Values estimated by a neural network for materials that may not exist.

the O-terminated diamond(100)/La₂Sb interface was studied in ML-r2SCAN with HSE06 band edges (remark: this method failed a lab check), where its n-type SBH equals 3.8 eV.

the β-Ga₂O₃(2̄01)/ScB₂ interface was studied in ML-r2SCAN with HSE06 band edges (remark: this method failed a lab check), where its n-type SBH equals -0.3 eV.

Within ML-r2SCAN with HSE06 band edges, the ZnO(0001̄)/TaS₂ interface (remark: this method failed a lab check) is found to have an n-type SBH of 0.9 eV.

Within ML-r2SCAN with HSE06 band edges, ErGa2 on InAlAs2(001) (remark: this method failed a lab check; 4f levels left out) is found to have an n-type SBH of 0.3 eV.

the Ge(100)/Er₂Pt interface was studied in ML-r2SCAN with HSE06 band edges (remark: this method failed a lab check; 4f levels left out), where its n-type SBH equals 0.2 eV.

the 3C-SiC(110)/YZn₁₂ interface was studied in ML-r2SCAN with HSE06 band edges (remark: this method failed a lab check), where its n-type SBH equals 0.8 eV.

Within ML-r2SCAN with HSE06 band edges, the GaAs(100)/V₅Si₃ interface (remark: this method failed a lab check) is found to have an n-type SBH of 0.6 eV.

Within ML-r2SCAN with HSE06 band edges, the InAlAs₂(001)/ErH₂ interface (remark: this method failed a lab check; 4f levels left out) is found to have an n-type SBH of 0.2 eV.

Ni2B on ZnO(000-1) was studied in ML-r2SCAN with HSE06 band edges (remark: this method failed a lab check), where its n-type SBH equals -0.1 eV.

Within ML-r2SCAN with HSE06 band edges, the AlGaAs₂(001)/Ni₂B interface (remark: this method failed a lab check) is found to have an n-type SBH of 1.0 eV.

MgB2 on Si(110) was studied in ML-r2SCAN with HSE06 band edges (remark: this method failed a lab check), where its n-type SBH equals 0.6 eV.

HfSi2 on GaN(0001) was studied in ML-r2SCAN with HSE06 band edges (remark: this method failed a lab check), where its n-type SBH equals 0.3 eV.

the InP(110)/Mg₂Cu interface was studied in ML-r2SCAN with HSE06 band edges (remark: this method failed a lab check), where its n-type SBH equals 0.2 eV.

Y2C on diamond(001) was studied in ML-r2SCAN with HSE06 band edges (remark: this method failed a lab check), where its n-type SBH equals 4.2 eV.

Within ML-r2SCAN with HSE06 band edges, the c-BN(001)/TiSe interface (remark: this method failed a lab check) is found to have an n-type SBH of 3.2 eV.

Ni3Si on AlGaN2(0001) was studied in ML-r2SCAN with HSE06 band edges (remark: this method failed a lab check), where its n-type SBH equals 2.2 eV.